| Compound | Space group | System | Method | Remark | (+/0) level relative to the valence band maximum [eV] |
|---|---|---|---|---|---|
| LaCuS2 | P21/c | point defect Cl_S | ML-r2SCAN with HSE06 band edges | further charges may be stable | 2.16 |
| SnS2 | R-3m | point defect La_Sn | ML-DD-RSH-CAM | further charges may be stable | 0.62 |
| MgZn3Se4 | P-43m | point defect Cr_Mg | ML-HSE06 | further charges may be stable | 0.67 |
| Cs2UO2(P2O7) | Pmmn | point defect F_O | ML-r2SCAN with HSE06 band edges | further charges may be stable | 2.74 |
| ScNb2O6 | C2/m | point defect Nb_i | ML-HSE06 | further charges may be stable | 0.92 |
| CsSc3O5 | R32 | point defect Vac_O | ML-HSE06 | further charges may be stable | 4.14 |
| LaIn3N4 | Cm | point defect N_i | ML-r2SCAN with HSE06 band edges | further charges may be stable | 1.15 |
| TiSn3O8 | Immm | Mn on Sn's site | ML-HSE06 | further charges may be stable | 0.29 |
| CaV2O6 | C2/m | point defect Mo_V | ML-r2SCAN with HSE06 band edges | further charges may be stable | 3.39 |
| MgZnSeS | R3m | point defect Gd_Mg | ML-r2SCAN with HSE06 band edges | further charges may be stable; 4f levels left out | 2.96 |
| PtGeO | Pca21 | point defect Vac_Ge | ML-r2SCAN with HSE06 band edges | further charges may be stable | 0.51 |
| Mg2VN3 | Cmc21 | vanadium on the magnesium site | ML-HSE06 | further charges may be stable | 2.47 |
| KNaLiP7 | Pbca | point defect P_Na | ML-HSE06 | further charges may be stable | 0.97 |
| SrMgSbF | P4/nmm | point defect W_Sb | ML-HSE06 | further charges may be stable | 0.34 |
| CaSc2O4 | Fd-3m | O vacancy | ML-r2SCAN with HSE06 band edges | further charges may be stable | 4.13 |
| BaAl2O(BO3)2 | R32 | Si on B's site | ML-r2SCAN with HSE06 band edges | further charges may be stable | 3.16 |